formula & functional & remark & result \\
\hline
melt-quenched amorphous Ge-Se-Sb (28 at.% Se and 21 at.% Sb, balance Ge) & ML-r2SCAN & a learned potential made the glass & zero-frequency dielectric constant 26.6 \\
Cr(110) coating on β-gallia-type Ga2O3(010) & ML-r2SCAN+rVV10 & this method failed a lab check & work of separation (WoS) 3.08 J/m2 \\
Pt(111) coating on HfSi(111) & ML-r2SCAN+rVV10 & this method failed a lab check & work of separation (WoS) 4.75 J/m2 \\
K0.5Ag0.5Ta0.75Nb0.25O3/LaAl0.25Sc0.75O3 interface, coherently strained to (001)-oriented SrHf0.75Ti0.25O3 & an ML model of a dielectric-dependent hybrid+SOC & this method failed a lab check & band offset CBM(LaAl0.25Sc0.75O3) − CBM(K0.5Ag0.5Ta0.75Nb0.25O3) 2.77 eV \\